Machine-learning estimates, not calculations

crystal	functional	remark	W_sep [J m⁻²]
cubic Ti3AlN (111)/tetragonal In (101) interface	estimated r2SCAN+rVV10	-	2.33
cubic CoAl (110)/orthorhombic Cs2Se3 (110) interface	estimated r2SCAN+rVV10	this method failed a lab check: work of separation	0.99